{"compound": "amorphous Co86Fe14", "method": "ML-r²SCAN", "remark": "a learned potential made the glass", "formation energy [eV/atom]": 0.08}